Estimates, from a fitted model

For each compound: ML-estimated polycrystalline bulk modulus [gigapascals]; ML-estimated room-temperature thermal conductivity [W/(m K)]; ML-estimated heat of formation [eV/atom]; ML-estimated melting point [kelvin]
In0.1Sb1.9Se1.19S1.75, 28.6 0.89 -0.28 817
beryllium tin arsenide (BeSnAs₂), 70 11.1 -0.19 1218
zirconium bismuth gallium telluride (Zr₅.₉₅Bi₀.₇₂₂₅Ga₀.₁₂₇₅Te₂.₂), 105 5.00 -0.76 2062
As2H4Hg2O9 (P-1), 45.3 1.69 -1.08 671
Ba4Br4CoCrO6, 49.4 1.23 -2.42 1426
CoYb2Te4, 46.5 0.92 -1.05 1334
NaSrFeP₂O₈, 80 3.06 -2.62 1354
Hf2CO, 248 35.2 -2.05 3202